Estimates only: a machine-learned model predicted what each named method would give, and no value below is a calculation or measurement. Some random noise has been added.

Within ML-predicted r2SCAN+rVV10, the work of adhesion (energy per area to part the interface into relaxed surfaces, leaving the impurity where the energy is lower) for NiAl (110)/VC (001) with 2.6 hydrogen atoms per square nanometre between film and substrate (remark: this method has passed no lab check, and failed one on pairs that react) comes to 1.8 J m-2.
With ML-predicted r2SCAN, the relaxed separation work (lower of the values for leaving the impurity on the film or on the substrate) for SnO (001) coated with Cd (0001), with 6.1e14 sulfur atoms per square centimetre at the boundary (remark: not checked against measurements) is 0.09 J m-2.
Method: ML-predicted r2SCAN; property: relaxed separation work; structure: the Pd (111)/BaO-terminated BaSnO3 (001) stack with silicon at an areal density of 7.9 nm^-2 between the layers (remark: not checked against measurements); value: 1.6 J m-2.
Our ML-predicted r2SCAN estimate of the work of adhesion (energy per area to part the interface into relaxed surfaces, leaving the impurity where the energy is lower) for an overlayer of Sb (0001) on B-terminated HfB2 (0001) with a sheet density of 8.8e14 zirconium atoms per cm² at the buried interface (remark: not checked against measurements) is about 2.5 J m-2.
As for Cu (001) deposited over 13.5 atoms/nm² of zirconium on V2C (111) (remark: not checked against measurements), the film-substrate work of separation (including relaxation, with the impurity remaining on the surface where it is more stable) with ML-predicted r2SCAN comes out at 3.24 J m-2.
What does ML-predicted r2SCAN+rVV10 give for the relaxed work of adhesion of the Nb (110)/NbO (110) junction incorporating 1.1e15 atoms/cm² of nitrogen (remark: this method has passed no lab check, and failed one on pairs that react)? about 3.5 J m-2.
Note that the ML-predicted r2SCAN+rVV10 relaxed separation work (lower of the values for leaving the impurity on the film or on the substrate) for LaAlO3 (10-14) covered first with hydrogen at 7.4 atoms per nm² and then with W (110) (remark: this method failed a lab check: a work of adhesion's change between two substrates) is 1.5 J m-2.
With ML-predicted r2SCAN, the relaxed work of separation (impurity left on the energetically preferred surface) for the NiAl (110)/B-terminated ZrB2 (0001) junction incorporating sulfur at a coverage of 0.38 ML (remark: not checked against measurements) is about 0.4 J m-2.
Question: For TiAl (101) deposited over fluorine at 0.57 monolayer coverage on CaZrO3 (001) (remark: not checked against measurements), what is the relaxed work of separation in ML-predicted r2SCAN? Answer: about 1.2 J m-2.
Checked the ML-predicted r2SCAN+rVV10 interfacial work of separation (both surfaces relaxed, impurity retained by the one that binds it more strongly) for the Pt3Sn (111)-on-InTaO4 (010) interface carrying 0.40 ML of chlorine (remark: this method failed a lab check: a work of adhesion's change between two substrates) and got 0.4 J m-2.
Method: ML-predicted r2SCAN; property: relaxed adhesion energy (work per area to split the interface, minimized over which surface keeps the impurity); structure: the Pt (111)/Ni2B (101) boundary decorated with fluorine at an areal density of 4.2 nm^-2 (remark: not checked against measurements); value: 1.6 J m-2.
The work of separation (relaxed, with the impurity staying on whichever surface gives the lower energy) for a film of Sc (0001) on B-terminated HfB2 (0001) with 1.00 ML of boron at the interface (remark: not checked against measurements), according to ML-predicted r2SCAN, is 3.8 J m-2.
Question: For YB2 (10-11) coated with RuAl (110), with boron at 2.1 atoms per nm² at the boundary (remark: this method has passed no lab check, and failed one on pairs that react), what is the work of separation (relaxed separated slabs minus the joined interface, per unit area, with the impurity on its preferred side) in ML-predicted r2SCAN+rVV10? Answer: 3.49 J m-2.
The short answer is that the ML-predicted r2SCAN work of separation after relaxation for the Pd (001)/InTaO4 (-111) boundary decorated with 0.67 ML of magnesium (remark: not checked against measurements) is 1.7 J m-2.
In the ML-predicted r2SCAN description of a layer of Ta (110) on a substrate of MgAl2O4 (001) with hydrogen impurities at 3.1e14 cm⁻² sandwiched between them (remark: not checked against measurements), the relaxed interfacial work of separation is 0.74 J m-2.
Entry for NiAl (110) on ZrC (001) with boron at a coverage of 2/3 ML where the two meet (remark: this method has passed no lab check, and failed one on pairs that react): ML-predicted r2SCAN+rVV10 relaxed adhesion energy (work per area to split the interface, minimized over which surface keeps the impurity) = 3.1 J m-2.
In the ML-predicted r2SCAN+rVV10 description of Zn (0001) on V-terminated V3Si (111) with 6.6 atoms of nitrogen per square nanometre between them (remark: this method has passed no lab check, and failed one on pairs that react), the separation energy per unit area (after relaxation, impurity kept on the side that minimizes the energy) is 1.57 J m-2.
